Machine-learning estimates for real and hypothetical materials (not calculations):

Q: What does ML-r²SCAN give for F in the Ni matrix (T = 900 K)?
A: The free energy of segregation to grain boundaries is -1.40 eV.

Q: What does ML-r²SCAN give for Nb in the Ni matrix (T = 850 K)?
A: The free energy of segregation to grain boundaries is -0.60 eV.

Task: estimate the ML-r²SCAN result for Sn in the Ru matrix (T = 800 K).
Answer: free energy of segregation to grain boundaries -0.69 eV

Q: What does ML-r²SCAN give for O in the Ti matrix (T = 500 K)?
A: The free energy of segregation to grain boundaries is -0.10 eV.

Q: What does ML-r²SCAN give for O in the Au matrix (T = 850 K)?
A: The free energy of segregation to grain boundaries is -0.34 eV.

Task: estimate the ML-r²SCAN result for As in the Cu matrix (T = 450 K).
Answer: free energy of segregation to grain boundaries -0.63 eV

Task: estimate the ML-r²SCAN result for the Si impurity in HCP Co at T = 700 K.
Answer: free energy of segregation to grain boundaries -0.25 eV

Q: What does ML-r²SCAN give for N in Al at 500 K?
A: The free energy of segregation to grain boundaries is -0.37 eV.

Task: estimate the ML-r²SCAN result for Y in the Ag matrix (T = 550 K).
Answer: free energy of segregation to grain boundaries -0.42 eV

Q: What does ML-r²SCAN give for Ca in Cu at 800 K?
A: The free energy of segregation to grain boundaries is -1.33 eV.

Task: estimate the ML-r²SCAN result for O in the Rh matrix (T = 700 K).
Answer: free energy of segregation to grain boundaries -1.15 eV

Task: estimate the ML-r²SCAN result for Re in Cu at 900 K.
Answer: free energy of segregation to grain boundaries -0.26 eV